{"formula": "NiB on c-BN(110)", "xc": "ML-r²SCAN", "interfacial energy [J m⁻²]": 3.70}
{"formula": "Sc5Si3–InGaP2(001) interface", "xc": "ML-r²SCAN", "interfacial energy [J m⁻²]": -0.78}
{"formula": "Ba2LaCu2TaO8", "sg": "Ima2, #46", "xc": "ML-r2SCAN+U", "G [GPa]": 70}
{"formula": "SrMnWO6", "sg": "F-43m, #216", "xc": "ML-r²SCAN", "ΔEf [eV/atom]": -2.41}